Estimates, from a fitted model

For each compound: ML-estimated energy gap [eV]; ML-estimated melting temperature T_m [K]; ML-estimated bulk modulus [GPa]; ML-estimated coefficient of thermal conductivity [W/(cm K)]; ML-estimated average atomic volume [Å³]
Rb₁.₉₅K₀.₀₅Co₂O₃ [Pnma, No. 62] = 2.15 1200 43 0.0181 19.03
Mg0.6Cd0.4Se [P63mc] = 2.98 1500 51 0.0287 26.7
La₀.₉₆Ti₁.₀₄O₂.₂₈N₀.₆₆ = 2.19 2300 170 0.0359 12.33
BaGa₂GeO₆ = 4.59 1700 110 0.0266 13.54
CdSe4SnSr = 2.08 1200 32 0.0072 29.1
TbAs0.85B0.15Se = 0.99 1700 77 0.0166 22.3
HgIBr₀.₈F₀.₂ = 2.58 540 16 0.00326 34.6
Sr4Hf0.85Ta0.15Zr3O12 = 5.15 2800 150 0.0331 13.77
As₂S₂.₂O₀.₈ = 2.51 580 14 0.0162 22.4
TiLi₂As₂O₈ = 3.50 1200 62 0.0251 11.96
Al₀.₂₇In₁.₇₃S₃ = 2.28 1300 57 0.0133 22.8
Ba₃Sn₀.₃₁Bi₂.₆₉Se₈ = 0.85 1300 39 0.00489 30.8
PSBr [P2₁/c, No. 14] = 2.79 430 12 0.0221 26.6
InGeO = 1.07 1100 67 0.081 18.63
K₀.₅Na₀.₅Cl = 8.27 950 21 0.0385 26.4
KSn₂GeBr₇ = 2.92 520 15 0.00354 32.3
K2Li9Al5Te4Se9 = 2.98 1100 28 0.0103 24.6
CaReO₃ = 1.12 2200 180 0.051 11.59
InAs0.19Sb0.81 = 0.12 860 50 0.056 32.9
Lu1.51Sb0.49YS4Cl = 2.08 1500 55 0.0100 23.4
EuTiSe₂ = 0.80 1800 58 0.0217 23.1
Na₃Ca₃Al₃BSb₇ = 0.91 1100 35 0.0160 27.5
CdTe₀.₉₅Se₀.₀₅ = 1.45 1300 42 0.0312 33.0
La₀.₁₇MnCa₀.₈₃O₃ = 1.53 2000 180 0.0314 10.71
CuGa₀.₈₅In₀.₁₅Se₂ = 1.55 1300 65 0.0364 22.2
K₆Be₂Ag₃Au₃Cl₂₂ = 1.71 570 16 0.0064 26.8
Sr₀.₁₅Ba₀.₈₅SO₄ [I4₁/a, No. 88] = 8.00 1200 57 0.0219 14.34
NdBrN₄O₈ = 3.04 580 23 0.0157 14.92
La₀.₂₇Ca₀.₇₃MnO₃ = 1.57 1900 180 0.0295 10.84
SrSc₂O₄ = 5.49 2400 150 0.0448 12.64
CrBi₂Cl₂O₁₁ = 2.95 690 37 0.0111 14.81
BaSnSi₂O₆ = 4.26 1400 57 0.0170 15.09